Properties predicted by machine learning for known or invented materials.

Calculations on In2S3(001) (I41/amd) covered by ScS(100) (Fm-3m) with ML-r2SCAN+rVV10 with HSE06 band edges (remark: this method failed a lab check) yield an n-type SBH of -0.24 eV.

With ML-r²SCAN, we obtain for InAgGa3 [P21/m, #11] a free-carrier plasma frequency of 6.55 eV.

With an ML model of a learned potential, we obtain for a-(Al2O3)0.388(MgO)0.433(La2O3)0.104(SiO2)0.075 a mass per unit volume of 3.53 g/cc.

With ML-r2SCAN+rVV10, we obtain for Ba2PbO4(001) (I4/mmm) on top of CuAlO2(10-10) (P63/mmc) (remark: this method failed a lab check) a work of separation of 0.73 J/m².